Within ML-r2SCAN, Ba2LuCu3O7 in Pmmm, No. 47 is found to have a log-log slope of magnetic moment versus volume of 0.58.
Within ML-r2SCAN, LaInRu4 in F-43m, No. 216 is found to have a root-mean-square Fermi velocity of 2.68 ×10⁵ m/s.